Estimated by a model fitted to DFT

{"formula": "HfO2", "sg": "Pca21", "case": "B on Hf's site next to W on Hf's site", "xc": "ML-HSE06", "remark": "shallow levels aren't counted", "(−1/−2) CTL above the VBM [eV]": 4.95}
{"formula": "4H-silicon carbide", "case": "Al–Mg defect pair (Al_C–Mg_C)", "xc": "ML-HSE06", "remark": "shallow levels aren't counted", "(+3/+2) CTL above the VBM [eV]": 0.12}
{"formula": "2H-tungsten disulfide", "sg": "P6₃/mmc", "case": "C–Li defect pair (C_W–Liᵢ)", "xc": "ML-estimated HSE06", "remark": "shallow levels aren't counted", "acceptor ionization energy (0/−1) [eV]": 0.36}
{"formula": "diamond cubic silicon", "sg": "Fd3̄m", "case": "Au–N defect pair (Au_Si–Nᵢ)", "xc": "ML-HSE06", "remark": "shallow levels aren't counted", "acceptor ionization energy (0/−1) [eV]": 0.73}
{"formula": "wurtzite aluminum nitride", "case": "Te–vacancy defect pair (Te_N–v_Al)", "xc": "surrogate HSE06", "remark": "shallow levels aren't counted", "(+1/0) CTL above the VBM [eV]": 2.12}
{"formula": "hexagonal germania", "case": "H–Na defect pair (Hᵢ–Naᵢ)", "xc": "surrogate HSE06", "remark": "shallow levels aren't counted", "(+2/0) CTL above the VBM [eV]": 3.62}
{"formula": "ordered Hf₀.₅Zr₀.₅O₂", "sg": "Pc", "case": "Mg–Li defect pair (Mg_Hf–Liᵢ), atomically ordered alloy", "xc": "ML-HSE06", "remark": "shallow levels aren't counted", "(+1/−1) CTL above the VBM [eV]": 0.91}
{"formula": "α-Al2O3", "sg": "R-3c", "case": "Be on Al's site next to a vacancy of Al", "xc": "ML-HSE06", "remark": "shallow levels aren't counted", "(−2/−3) CTL above the VBM [eV]": 2.18}
{"formula": "rutile tin dioxide", "case": "C–Fe defect pair (C_O–Feᵢ)", "xc": "ML-estimated HSE06", "remark": "shallow levels aren't counted", "(+1/0) CTL above the VBM [eV]": 2.35}
{"formula": "β-silicon nitride", "case": "Ti–Be defect pair (Ti_Si–Beᵢ)", "xc": "ML-HSE06", "remark": "shallow levels aren't counted", "(+2/+1) CTL above the VBM [eV]": 1.93}
{"formula": "wurtzite gallium nitride", "sg": "P6₃mc", "case": "Mg–Ni defect pair (Mg_Ga–Niᵢ)", "xc": "ML-predicted HSE06", "remark": "shallow levels aren't counted", "acceptor ionization energy (0/−1) [eV]": 2.46}
{"formula": "zircon-type hafnium silicate", "case": "Te–Zr defect pair (Te_O–Zr_Si)", "xc": "surrogate HSE06", "remark": "shallow levels aren't counted", "(+2/+1) CTL above the VBM [eV]": 2.12}
{"formula": "carbon (C)", "sg": "Fd3̄m", "case": "N–O defect pair (N_C–O_C)", "xc": "estimated HSE06", "remark": "shallow levels aren't counted", "acceptor ionization energy (0/−1) [eV]": 3.42}
{"formula": "monoclinic zirconium dioxide", "sg": "P2₁/c", "case": "Ga–Te defect pair (Ga_Zr–Te_O)", "xc": "ML-predicted HSE06", "remark": "shallow levels aren't counted", "(+5/+3) CTL above the VBM [eV]": 0.81}
{"formula": "IGZO (InGaZnO₄)", "sg": "P2/m", "case": "Be–Sr defect pair (Be_In–Sr_Ga), atomically ordered alloy", "xc": "ML-predicted HSE06", "remark": "shallow levels aren't counted", "acceptor ionization energy (0/−1) [eV]": 1.08}
{"formula": "zinc-blende indium phosphide", "case": "F–Ti defect pair (F_P–Ti_In)", "xc": "ML-estimated HSE06", "remark": "shallow levels aren't counted", "(+2/+1) CTL above the VBM [eV]": 0.58}
{"formula": "calcium fluoride (CaF₂)", "sg": "Fm3̄m", "case": "Ta–H defect pair (Ta_Ca–Hᵢ)", "xc": "ML-HSE06", "remark": "shallow levels aren't counted", "(+1/0) CTL above the VBM [eV]": 5.97}
{"formula": "2H-molybdenum disulphide", "sg": "P6₃/mmc", "case": "N–Zn defect pair (N_S–Zn_Mo)", "xc": "surrogate HSE06", "remark": "shallow levels aren't counted", "(−2/−3) CTL above the VBM [eV]": 1.18}
{"formula": "cubic gallium antimonide", "case": "Si–Na defect pair (Si_Ga–Naᵢ)", "xc": "estimated HSE06", "remark": "shallow levels aren't counted", "(+2/0) CTL above the VBM [eV]": 0.61}
{"formula": "cubic Y2O3", "sg": "Ia-3", "case": "C on O's site next to Zr on Y's site", "xc": "surrogate HSE06", "remark": "shallow levels aren't counted", "(+3/+2) CTL above the VBM [eV]": 2.68}
{"formula": "2H-WSe2", "sg": "P63/mmc", "case": "Mg on W's site next to Ti on W's site", "xc": "ML-HSE06", "remark": "shallow levels aren't counted", "(−2/−3) CTL above the VBM [eV]": 1.36}
{"formula": "α-tin monoxide", "sg": "P4/nmm", "case": "Na–P defect pair (Na_Sn–P_O)", "xc": "surrogate HSE06", "remark": "shallow levels aren't counted", "(+1/0) CTL above the VBM [eV]": 0.3}
{"formula": "low quartz (silica)", "case": "Sc–F defect pair (Sc_Si–Fᵢ)", "xc": "ML-HSE06", "remark": "shallow levels aren't counted", "acceptor ionization energy (0/−1) [eV]": 2.11}
{"formula": "cubic indium(III) oxide", "case": "F–Mn defect pair (F_O–Mnᵢ)", "xc": "ML-HSE06", "remark": "shallow levels aren't counted", "(+4/+3) CTL above the VBM [eV]": 0.91}